ML estimates for materials that may not exist (not simulated directly)

[ML-r²SCAN] ZrRh6Si4 (space group No. 187): universal elastic anisotropy index = 0.162
[ML-r²SCAN] TiAsS (space group P213): r.m.s. Fermi speed = 2.76 ×10⁵ m/s
[ML-r2SCAN+rVV10 shifted to the HSE06 gap] C24H36N2O6Mo2 (space group No. 2): refractive index at a wavelength of 589 nm = 1.90
[ML-r2SCAN shifted to the HSE06 gap] SrCr2ZrTe6 (space group R3): absorption coefficient at 589 nm from direct transitions = 33.5 per μm